ML-r²SCAN predicts that La2ThO4Se (space group #57) has a me* of 2.21 mₑ.
ML-r²SCAN+U and HSE06 gives Ti9Mn14Sn3O50 (space group Cmmm) an εs of 25.9.
ML-r²SCAN gives the (10-12) facet of Ba3UHf2O9 (space group #164) (from the bulk band edges) an ionization potential of 2.75 eV.
ML-r²SCAN predicts that Sr4La9Zn6GaPt4 (space group #156) has an ωp of 1.78 eV.